Calculated results with some random noise added

Crystal; Space group; Case; Method; Result
crystalline InGaZnO4, with Ga and Zn ordered in rows; -; nearest-neighbor pair of a zinc vacancy and substitutional aluminum on the zinc sublattice; approximate HSE06; reaction energy gain for Al_Zn(+1) + v_Zn(-2) → Al_Zn–v_Zn(-1) 1.13 eV
monoclinic HfO2; P21/c; Sc on the Hf sublattice in the first coordination shell of the F_O substitutional defect; approximate HSE06; binding energy (positive if they attract) (between neutral defects) 6.07 eV